compound & space group & system & method & IP [eV] \\
\hline
MgSr3O4 & Pmn21 & (110) surface, from the bulk band edges & ML-DFT-HSE06 & 4.19 \\
Bi4PbGe5O18 & Pm, no. 6 & (20-1) surface plane, from the bulk band edges & ML-DFT-r2SCAN & 7.34 \\
Y4Sr3O9 & R3, no. 146 & (11-20) surface plane, from the bulk band edges & ML-DFT-r2SCAN & 4.10 \\
MoPa2MnO8 & I-4m2, no. 119 & (116) surface plane, from the bulk band edges & ML-DFT-HSE06 & 5.60 \\
Bi4Zn4As4S5O15 & P-3, no. 147 & (0001) surface plane, from the bulk band edges & ML-DFT-r2SCAN & 6.07 \\
Ca9Eu5Cd6Br24F16 & C2/m & (100) surface, from the bulk band edges & ML-DFT-HSE06 & 4.72 \\
MgSr2H6 & P-3m1, no. 164 & (10-10) surface plane, from the bulk band edges & ML-DFT-HSE06 & 3.51 \\
GaLuZn4O7 & P63/mmc, no. 194 & (0001) surface plane, from the bulk band edges & ML-DFT-r2SCAN & 6.01 \\